Learned estimates of DFT results for materials that may not exist (not simulated directly):

With ML-DFT-r2SCAN, we obtain for the Ti-Mo-Sn compound Ti12MoSn3 [Pmmm, #47] a lightness (L*) of 78.9. Calculations on the Zr-U-Ag-Pd compound Zr9U6Ag10Pd10 [Cmmm, #65] with ML-DFT-r2SCAN yield a lightness (L*) of 78.8.